Estimates, from a fitted model

Parameter used for ZnPdCl6 (Fm-3m) — ML-estimated lattice constant a: 8.44 Å